Properties predicted by machine learning for known or invented materials (not first-principles results):

| Crystal | Space group | System | Functional | Migration barrier [eV] |
|---|---|---|---|---|
| CdSiS3 | Cm | Cd migration by the vacancy mechanism, charge: 2, path: the easiest | ML-r2SCAN+rVV10 on a learned potential's paths | 0.7 |
| Au7 Rh1 | Fm3̄m | gold vacancy hopping, path: the easiest | ML-r2SCAN on a learned potential's paths | 0.6 |